Machine-learning estimates, not calculations

| formula | space group | case | functional | remark | result |
|---|---|---|---|---|---|
| HfSiO4 | I41/amd | complex of the Hf vacancy and a single Ga atom replacing Si at nearest-neighbour separation | ML-HSE06 | - | binding energy (positive if they attract) (Fermi level at the conduction band's bottom) -1.29 eV |
| Si-I | - | Ag on Si's site next to a vacancy of Si | ML-estimated HSE06 | shallow levels aren't counted | E(0/-1) − E_VBM 0.41 eV |
| m-HfO2 | - | Sc on Hf's site next to Ta on Hf's site | ML-estimated HSE06 | - | charge-neutral pair binding energy 4.29 eV |
| zinc-blende BN | - | Zn atom occupying a B site beside Mg on the B site | estimated HSE06 | - | charge-neutral pair binding energy 0.7 eV |
| α-Al2O3 | R-3c | V_Al-Be_i complex | ML-predicted HSE06 | - | charge-conserving binding energy for v_Al(-3) + Be_i(0) → v_Al–Be_i(-3) 0.81 eV |
| 4H-SiC | P63mc | B_C substitution paired with a nitrogen atom occupying a silicon site | ML-HSE06 | - | neutral binding energy 3.42 eV |
| HfZrO4 | Pc | one Mg atom in place of a host Zr atom adjacent to substitutional W on the Zr site, an ordered alloy | ML-predicted HSE06 | - | fixed-charge binding energy (q = -2) 0.07 eV |
| β-Si3N4 | P63/m | single Si vacancy and B substituting for Si on neighbouring sites | estimated HSE06 | shallow levels aren't counted | ε(-1/-2) − E_V 1.78 eV |
| monoclinic ZrO2 | P21/c | Cu on Zr's site next to N on O's site | ML-estimated HSE06 | - | binding energy of the complex formed via Cu_Zr(-3) + N_O(-1) → Cu_Zr–N_O(-4) -0.55 eV |
| B1 MgO | - | Sb on Mg's site next to Y on Mg's site | ML-predicted HSE06 | - | stabilization energy of the pair in Sb_Mg(+3) + Y_Mg(+1) → Sb_Mg–Y_Mg(+4) -1.3 eV |
| tetragonal SrTiO3 | - | Ga substituting for Ti next to the N-on-O substitution | estimated HSE06 | shallow levels aren't counted | depth of the +3/+2 level below the CBM 1.8 eV |
| bulk 2H-WS2 | - | complex of K at a site normally held by W and substitutional Ti on the W site at nearest-neighbour separation | ML-estimated HSE06 | shallow levels aren't counted | transition level for -1/-2 relative to the VBM 0.91 eV |